Machine-learning estimates, not calculations

According to surrogate r2SCAN+rVV10, an I4/mcm Ta2Ni(110)/Cmc21 BaZnF4(010) junction (remark: this method failed a lab check: work of separation) has an interface separation energy of 1.18 J/m2.

At the surrogate r2SCAN+rVV10 level, In(101) on Mo-ended Mo3Si(001) (A15 structure) (remark: this method has passed no lab check, and failed one on pairs that react) shows a work of interfacial separation per unit area of 2.47 J/m2.

According to surrogate r2SCAN+rVV10, a Pbcn FeAl3Si2(001)/Pm-3m TiRu(110) junction has an interface separation energy of 3.95 J/m2.

At the surrogate r2SCAN+rVV10 level, P63/mmc Os(10-11) on I4/mcm CuAl2(211) shows an interface separation energy of 4.93 J/m2.

According to surrogate r2SCAN+rVV10, a Pm-3n Nb3Te(111)/R-3m Bi2Te2S(0001) junction (remark: this method failed a lab check: work of separation) has an interface separation energy of 2.03 J/m2.

At the surrogate r2SCAN+rVV10 level, ruthenium diboride-structured OsB2(210) covered by Au(001) (remark: this method has passed no lab check, and failed one on pairs that react) shows a work of interfacial separation per unit area of 2.52 J/m2.

According to surrogate r2SCAN+rVV10, Pnnm CrB4(101) on Pm-3m ZrRu(110) has an interface separation energy of 4.03 J/m2.

At the surrogate r2SCAN+rVV10 level, a P42/m La2Pd2O5(110)/R-3c PrAlO3(0001) junction shows an interface separation energy of 1.8 J/m2.

According to surrogate r2SCAN+rVV10, a P6/mmm YbSi2(11-20)/I4/mmm SrO2(001) junction (remark: this method failed a lab check: work of separation) has an interface separation energy of 1.55 J/m2.

At the surrogate r2SCAN+rVV10 level, a P4/mmm TiAl(110)/Cmcm Pd3Te2(021) junction shows an interface separation energy of 3.08 J/m2.

According to surrogate r2SCAN+rVV10, a Pm-3m CsAu(110)/Pnnm RuSb2(010) junction has an interface separation energy of 0.83 J/m2.

At the surrogate r2SCAN+rVV10 level, Im-3m Cs(110) on Im-3m Nb(110) shows an interface separation energy of 0.71 J/m2.